Compound; Space group; System; Functional; Remark; Result
Al0.1875Ga0.8125As0.0625P0.9375/GeSn (Sn fraction 0.0625) heterojunction, pseudomorphic on AlP(110); -; -; ML-HSE06 + spin-orbit coupling; this method failed a lab check; hole barrier from the first layer into the second -1.56 eV
Ra4FeAg3Ge3BiO12; P4/nmm, No. 129; neutral oxygen monovacancy, O-rich; ML-r2SCAN meta-GGA; -; formation energy 3.48 eV